Properties predicted by machine learning for possibly hypothetical materials:

With ML-r2SCAN+rVV10, we obtain for the (101) surface of La3GaO [C2/m] a WF of 2.9 eV.

With an ML model of a dielectric-dependent hybrid + SOC, we obtain for a Ba0.5Sr0.5Sn0.5Ge0.5O3/Sr0.5Ba0.5TiO3 heterostructure (substrate: SrTiO3(001)) (remark: this method failed a lab check) a VBM of Ba0.5Sr0.5Sn0.5Ge0.5O3 relative to Ba0.5Sr0.5TiO3 of -0.5 eV.

Calculations on Au4PtMg5 [P4/mmm, No. 123] with ML-r²SCAN yield a shear modulus G of 34 GPa.

With ML-r²SCAN, we obtain for MoAl5 on 6H-SiC (0001) an interface energy per unit area of 1.7 J m⁻².

With ML-r2SCAN+rVV10 with HSE06 band edges, we obtain for the Sb2Te (0001)/BiGaO3 (001) interface (remark: this method failed a lab check) an n-type Schottky barrier of 0.4 eV.

Calculations on a-La16.7Si11Al10.2Nb2.8O39.1N20.2 with ML-r²SCAN (remark: a learned potential made the glass) yield a predicted electronic band gap taking tail states into account of 2.8 eV.

Calculations on Au3W26PdTi6Ba8 [P6_3/mmc, No. 194] with ML-r2SCAN+rVV10 yield a shear modulus G of 40 GPa.

Calculations on AgRhCu4 [F-43m] with ML-r²SCAN yield a shear modulus G of 59 GPa.